# Predictions of a model fitted to DFT for possibly hypothetical materials

formula & space group & functional & remark & result \\
\hline
amorphous SiO2/HfO2 with an oxide layer of 50% Li and 50% U & - & ML-DFT (r2SCAN) & a learned potential made the glass; this method failed a lab check; the HfO2 is largely crystalline & gate threshold voltage shift -0.594 V \\
K in Ag at 650 K & - & ML-DFT (r2SCAN) & - & free energy change per solute atom on segregation from the bulk to grain boundaries -0.81 eV \\
lanthanum nickel gallium germanide LaNi$_{2}$GaGe & P4mm, #99 & ML-DFT (r2SCAN) & - & B$_{0}$ 106 GPa \\
amorphous Sb15Te60Si25 & - & ML-r2SCAN+rVV10 & a learned potential made the glass & Young modulus 18.4 GPa \\
Al$_{x}$Ga$_{1-x}$Sb (x = 0.6875)/Hg$_{0.25}$Cd$_{0.75}$S$_{0.125}$Se$_{0.875}$ interface (substrate: InP(110)) & - & ML-HSE06+SOC & this method failed a lab check & ΔE$_{v}$ (first layer relative to the second layer) 1.22 eV \\
glassy 89ZrO$_{2}$·7HfO$_{2}$·4GeO$_{2}$ & - & ML-DFT (r2SCAN) & a learned potential made the glass & ε$_{s}$ 23.2 \\
strontium actinium gallium oxide SrAcGa$_{3}$O$_{7}$ & Cmm2, #35 & ML-r2SCAN, quasi-harmonic to first order & - & α$_{V}$/3 at 300 K (r2SCAN) 7.7 ppm/K \\
P42/mnm MgF2(101) on P42/nmc ZrO2(001) & - & ML-r2SCAN+rVV10 with HSE06 band edges & - & ΔE$_{v}$ (film relative to the substrate) -2.01 eV \\